compound, space group, case, theory, surface formation energy [J m-2]
HfGa2ZnS6, P-31m, (0001)-oriented surface, ML-r2SCAN+rVV10, 0.1
OsRe3HfIn, P6_3mc, (10-11)-oriented surface, ML-r2SCAN, 2.6